Estimates, from a fitted model

Columns: ML-estimated total thermal conductivity [W/(m K)]; ML-estimated enthalpy of formation [eV/atom]; ML-estimated bulk modulus B [gigapascals]
Re₃Se₃.₉₆Te₀.₀₄Cl: 1.08 -0.51 29.2
Dy₃AlS₅O: 1.71 -2.4 90
Ca₁.₀₀₄Mg₀.₉₈₂Fe₀.₀₁₁Mn₀.₀₀₃C₂O₂.₄S₃.₆: 2.86 -1.4 32.9
MgZn3Si2O8: 4.88 -2.6 126
HfFeSb: 10.0 -0.50 126
Cs3VSe4: 0.61 -1.2 15.3
TlMg2O2: 6.7 -2.1 82
V₃Ag₉Te₂Se₁₆: 0.403 -0.28 27.9
YInSe3: 1.34 -1.4 36.6
PtSb3 (Im-3): 5.3 -0.41 109
Cd₃In₁₀Br₃Cl₁₈: 0.499 -1.1 20.1
Sr₂ErCl₇: 0.89 -2.8 31.6
Y₀.₇₅Dy₂.₂₅SbO₇: 1.54 -3.3 172
Zn₂LuInS₅: 2.25 -1.3 64
RbLiSe: 1.58 -1.4 23.8
Mn₀.₉₆Li₀.₀₄Te: 2.14 -0.56 37.3
Cu₃AsS₃: 0.85 -0.26 42.5
cubic Cu₃NbS₃.₂₆O₀.₇₄ (P4̄3m, no. 215): 2.74 -0.8 47.0
Na₂B₂S₇: 1.95 -0.68 20.1
Ca2.58Te1.42Bi3: 10.1 -1.0 38.2
Yb2Te3: 1.16 -1.5 48.1
Na3GaSe3: 1.17 -1.2 24.0
SrP₄O₁₁: 1.89 -2.6 51
ScCoSb: 4.63 -0.75 109
KHoSe2: 2.80 -2.0 40.4
Ag0.8Li0.2GaGeS4: 0.87 -0.65 39.7
Cd0.89Mg0.11Te: 2.02 -0.56 40.9
Cu0.55Ag0.4In0.28Sc0.72Te2 (I-42d): 0.87 -0.73 43.3
K4IrO4: 1.69 -1.4 36.0
Re₃As₄: 9.9 -0.15 174
Gd₂SiO₅: 2.73 -3.7 116
Cr₃K₄S₁₄: 1.49 -0.8 17.5